Formula & Symmetry & Case & Theory & Remark & Result \\
\hline
AlInP2(112) [zincblende (110)]/Zn2SnO4(001) [spinel (100)] heterojunction & - & - & ML-r²SCAN+rVV10 with HSE06 band edges & - & band offset VBM(film) − VBM(substrate) 1.83 eV \\
Li2HgSnSe3S & Cm & V_Li center, at the defect's most favorable μ limit & ML-r²SCAN with HSE06 band edges & further charges may be stable & formation energy with the Fermi level at midgap 0.78 eV \\
RbYTeC12SeS18 & R3m & - & ML-HSE & - & predicted Eg 1.73 eV \\
Al0.875Ga0.125As0.625Sb0.375/MgS0.4375Se0.0625Te0.5 on In0.375Al0.625Sb(001) & - & - & ML-HSE06 with spin–orbit coupling & this method failed a lab check & band offset VBM(first layer) − VBM(second layer) 1.22 eV \\
RuAl(110) on top of Ca-ended CaSnO3(010) & - & - & ML-r²SCAN+rVV10 with HSE06 band edges & - & φBn 0.41 eV \\
tantalum silicon oxide glass (Si/(Ta+Si) = 0.43) & - & - & ML-r²SCAN & a learned potential made the glass & static dielectric constant 10.0 \\
fcc Al & - & dilute limit of Ag doping & ML-r²SCAN & - & E_sol relative to the pure solute element 0.21 eV \\
TiV2Zn14Pd & P4_2/mnm & - & ML-r²SCAN & - & E_form -0.15 eV atom⁻¹ \\